CoSi on SiGe(001) by ML-r2SCAN meta-GGA => interfacial energy 1.68 J/m2